README: all listed values are machine-learned estimates of what the stated method would give and should not be cited as calculations or measurements. Some random noise has been added.

Within ML-predicted HSE06, the pairing energy (isolated neutral defects minus neutral pair, positive if bound) for a complex of a single Cr interstitial and an extra Sc atom between lattice sites at nearest-neighbour separation in SiGe, ordered as zinc blende (the real alloy is random) comes to about 0.8 eV.
The ML-predicted HSE06 binding energy of the added interstitial for the complex formed when one Cr atom in an interstitial position joins a complex of one vacancy and four Bi on adjoining lattice sites in silicon (remark: all defects neutral) is 0.7 eV.
Within the ML-predicted HSE06 approximation, the defect-defect binding energy for the first-neighbour pair formed by a single Be atom replacing Ge and As at a site normally held by Ge in SiGe (F-43m) (remark: all defects neutral) takes the value 1.67 eV.
For a vacant site bordered by one Ga and two Se in substitutional positions in germanium, the total binding energy (fully separated minus clustered, neutral charge states throughout) at the ML-predicted HSE06 level of theory is 5.18 eV.
When the complex formed when the Mn_i defect joins a vacancy whose nearest neighbours include three Be in germanium is treated with ML-predicted HSE06, the incremental binding energy (separate cluster and interstitial minus the combined complex, all neutral) is 2.1 eV.
Within ML-predicted HSE06, the neutral complex binding energy for N on a host lattice site and B at a site normally held by Ge side by side in germanium comes to about 0.2 eV.
Going by ML-predicted HSE06, the interstitial detachment energy (cost of moving the added interstitial far from the cluster, all species neutral) for silicon containing a single Cl interstitial attached to the vacancy-centred Sn2V cluster should be about 3.43 eV.
For Cr on the Ge sublattice and a single Se atom replacing Si on neighbouring sites in SiGe, ordered as zinc blende (the real alloy is random), the ML-predicted HSE06 pair binding energy (neutral charge states, negative if unbound) is about 2.4 eV.
